The ML-estimated refractive index n of Ca5H14N3Cl11 has a value of 1.66. The ML-estimated refractive index n of Be3Al2Sn6O18 has a value of 1.83. The ML-estimated refractive index n of K2S4Se has a value of 2.07. The ML-estimated refractive index n of BaGe(SiO3)3 has a value of 1.51. The ML-estimated refractive index n of B0.4Ga1.6O3 has a value of 1.84. The ML-estimated refractive index n of Cs3V5O14 has a value of 1.97.